Estimates only: a machine-learned model predicted what each named method would give, and no value below is a calculation or measurement. Some random noise has been added.

The ML-HSE06 value of the binding energy for the nearest-neighbour configuration of one Sn atom in place of a host Ge atom and one F atom in an interstitial position in germanium (remark: all defects neutral) is 0.9 eV.
We consider the Cr/Ge(001) interface with an extra C atom between lattice sites (remark: an idealized interface), for which the ML-r2SCAN interface segregation energy (lowest-energy interface site minus semiconductor bulk site) is -3.9 eV.
For the B_Si substitutional defect where V3Ge meets SiGe(110) (remark: an idealized interface), the ML-r2SCAN interfacial segregation energy is -0.9 eV.
Note that the ML-HSE06 binding energy (drop in energy from two distant neutral defects to one neutral pair) for the nearest-neighbour pair of Co substituting for Ti and Cl on the O sublattice in rutile TiO2 is 3.5 eV.
The predicted segregation energy for an interstitial Hf atom at an interface site in the Ti/Si(110) stack (remark: an idealized interface), using ML-r2SCAN, is -2.4 eV.
This section concerns CuPd(110) bonded to spinel-type ZnGa2O4(001) with O at 1/4 monolayer coverage in between (remark: this method failed a lab check: a work of adhesion's change between two substrates), whose work of separation in ML-r2SCAN+rVV10 is 0.91 J/m2.
Within ML-r2SCAN, the relaxed work of separation (cost per unit area of detaching the film, with the impurity on the more favourable face) for rock salt-type LiF(110) covered first with H at a coverage of 0.60 ML and then with Cu(111) (remark: not checked against measurements) comes to about 0.15 J/m2.
Result for Rh(001) on CaF2(111) (fluorite structure) with 4.9e14 atoms/cm² of Si trapped beneath the film (remark: not checked against measurements), ML-r2SCAN level, work of separation (relaxed separated slabs minus the joined interface, per unit area, with the impurity on its preferred side): about 0.2 J/m2.
Note that the ML-HSE06 binding energy (separated minus paired, all defects neutral) for substitutional Hf on the Si site in the first coordination shell of Pt at an interstitial site in silicon is 2.7 eV.
Method: ML-HSE06; property: pair binding energy (neutral charge states, negative if unbound); structure: Ge (Fd-3m) with Te substituting for Ge sitting right next to the Pd-on-Ge substitution; value: 1.67 eV.
Question: For the nearest-neighbour configuration of the Pt_i defect and F occupying one O site in litharge-type SnO, what is the neutral complex binding energy in ML-HSE06? Answer: 0.9 eV.
Our ML-HSE06 estimate of the cumulative binding energy for a cluster of one Ge and one C substituted next to a vacancy in Si (Fd-3m) (remark: all defects neutral) is 0.7 eV.
The segregation energy obtained with ML-r2SCAN for one Sn atom in place of a host Si atom where TiAl2 meets Si(111) (remark: an idealized interface) is -0.8 eV.
Density functional theory with ML-HSE06 puts the binding energy (separated minus paired, all defects neutral) for the 1NN complex of a vacant Ti site with interstitial Fe in TiO2 (P42/mnm) at 6.6 eV.
